# A fitted model's guesses for possibly hypothetical materials (not first-principles results)

Calculations on AgLaOS(001) grown on NaNO₃(101̄4) with ML-r2SCAN+rVV10 (remark: this method failed a lab check) yield a work of separation of 0.41 J/m².

With an ML model of a dielectric-dependent hybrid+SOC, we obtain for a LaScO₃/KTaO₃ heterostructure on BaTiO₃(001) (remark: this method failed a lab check) an electron barrier from the first layer into the second of -2.57 eV.

With ML-r2SCAN+rVV10, we obtain for AuGaTi₆ (P6̄m2, no. 187) a bulk modulus of 132 GPa.

Calculations on ScGdTeO₆ (112̄1) (P321, no. 150) (from the bulk band edges) with ML-DFT-HSE06 yield an ionization potential of 8.20 eV.

Calculations on Mo₂V₂O₁₁ (P1̄, no. 2) with ML-r2SCAN+U yield a static dielectric constant of 48.0.

With ML-DFT-r2SCAN, we obtain for In₂ZnRh (P6₃/mmc, no. 194) a bulk modulus of 106 GPa.

With ML-DFT-r2SCAN, we obtain for a-ZrO₂ with an IrLa metal gate (remark: a learned potential made the glass; this method failed a lab check) an effective work function of 3.58 eV.

Calculations on a-La₀.₆₁Sr₀.₃₉O₀.₉₈N₀.₂₂ with ML-r2SCAN with HSE06's shift (remark: a learned potential made the glass; this method failed a lab check) yield a predicted Tauc gap of 2.86 eV.

With ML-r2SCAN+rVV10, we obtain for SnCu₂Na₂Te₄ (110) (Fmm2, no. 42) an ionization potential of 4.64 eV.

With ML-r2SCAN+rVV10 with HSE06 band edges, we obtain for Ir(001) on AlN(10−10) (wurtzite structure) an electron barrier of 3.44 eV.

Calculations on a solid solution of tellurium in aluminum at a temperature of 700 K with ML-DFT-r2SCAN yield a free energy of segregation to grain boundaries of -1.08 eV.

With ML-r2SCAN+rVV10, we obtain for the NiAl(110)–Ta₃N₅(011) interface (remark: this method failed a lab check) a work of separation of 1.40 J/m².

Calculations on a-Mg₉₂H₈ (at.%, mass density 1.951 g cm⁻³) with ML-r2SCAN+rVV10 (remark: a learned potential made the glass) yield a formation energy of 0.09 eV/atom.

With ML-r2SCAN+rVV10 with HSE06 band edges, we obtain for the As(011̄2)/1L GeS junction (remark: this method failed a lab check) an electron barrier of 1.30 eV.

With ML-r2SCAN+rVV10 with HSE06 band edges, we obtain for the AuIn₂(111)/1L SnO junction (remark: this method failed a lab check) an electron barrier of 1.69 eV.

Calculations on amorphous Zr27S46Se27 with ML-r2SCAN+rVV10 (remark: a learned potential made the glass) yield a formation energy of -1.15 eV/atom.

With ML-DFT-r2SCAN, we obtain for amorphous Sn65Zn21Si14 oxide (remark: a learned potential made the glass) a static dielectric constant of 13.1.

With ML-r2SCAN+D3, we obtain for a-Ge₁₂As₁₉Sb₂₅Te₁₉S₂₅ (at.%) (remark: a learned potential made the glass) a formation energy of -0.04 eV/atom.

Calculations on LaInO3/Ba0.5Ca0.5SnO3 on LaInO3(001) with an ML model of a dielectric-dependent hybrid+SOC (remark: this method failed a lab check) yield a hole barrier from the first layer into the second of 0.73 eV.

With ML-r2SCAN+rVV10, we obtain for I4mm BaSrTi2O6(110) [perovskite (100)] on P-4m2 AlInAs2(001) [zincblende (100)] (remark: this method failed a lab check) a work of separation of 1.13 J/m².

Calculations on YCu₂ on a CdS(0001) substrate with ML-r2SCAN with HSE06 band edges (remark: this method failed a lab check) yield an electron barrier of -0.37 eV.

With ML-r2SCAN+U+rVV10, we obtain for the (310) surface of Fe2SnBr8 (C2/m) (from the bulk band edges) an ionization potential of 6.73 eV.

With ML-DFT-HSE06, we obtain for NiMgO₂ (P4/mmm, no. 123) a predicted band gap of 4.79 eV.

With ML-DFT-HSE06, we obtain for ThNCl (R-3m) an electronic permittivity of 4.73.